Estimates, from a fitted model

For each compound: ML-estimated energy gap [eV]; ML-estimated melting point T_m [K]; ML-estimated bulk modulus [GPa]
Cu0.97AlMn0.03Te2 is 2.05, 1200, 53
Ti0.4Sn0.6O2 is 3.44, 1900, 199
FePrAgS3 is 1.05, 1400, 62
Cs2CdGe2.8Si0.2Se8 is 2.30, 920, 18.6
Cu1.12Zn0.8O0.78N0.3 is 1.86, 1400, 115
Ag4DyKO4 is 2.20, 1300, 76
GeSeO3 is 4.43, 880, 37.8
ErS2BiO9 is 4.19, 1200, 61
Fe(BiO3)2 is 1.15, 1300, 145
Cd2SiSnSe6 is 2.00, 1100, 33.1
Cs2MgBr4 is 6.05, 800, 14.3
K2HgS2(H2O)2 is 2.93, 620, 18.8
Dy6YTlS11 is 2.17, 1700, 73
Nd2.4La0.6LuSe6 is 1.36, 1800, 70
Sr3Al2N4 is 2.95, 1800, 101
K2CdO1.85S0.15 is 2.68, 1100, 42.8
Na3CaMnAl3N6 is 2.47, 1600, 107
Rb2Nb2P2Se2.2S8.8 is 1.98, 940, 17.3
CrBi2(EuO2)6 is 1.77, 1800, 114
BaZnBr4 is 5.39, 860, 20.7
NdZn3Fe4O12 is 1.26, 1600, 190
Cu1.8624Ag0.0576Zn0.98Ge0.18Si0.85Se4 is 1.96, 1200, 72
Rb2Mg5As4 is 1.56, 1500, 33.3
Bi0.8Sb0.2BrO [P4/nmm] is 2.54, 840, 41.3